Estimates, from a fitted model

For each compound: ML-estimated band gap [eV]; ML-estimated melting point [K]
ZnS0.94O0.06 is 3.35, 1786
Cu1.58Ni0.42O is 2.30, 1426
Fm-3m NaLi2SbI6 is 1.94, 630
Cd3AsS4Br is 2.54, 1025
Ba0.04Cu0.96O is 1.18, 1399
Sn0.9Cu0.1O2 is 3.48, 1790
SrV0.1Nb0.9S2N is 1.34, 1456
BaDyAgSe3 is 2.09, 1533
I4/m Ba1.94Ca0.06NiWO6 is 3.20, 2221
Ca5.88Sr0.12MnO5 is 3.05, 1934
Fm-3m Rb2SeI2Cl4 is 1.91, 714
Bi0.8Gd0.2CoO3 is 1.45, 1433
Eu3Ag2Ti2Se8 is 1.02, 1273
CuIn0.96Ga0.04S2 is 1.52, 1339
Na9Al4As7 is 1.47, 1119
ZnO0.56Se0.44 is 2.30, 1652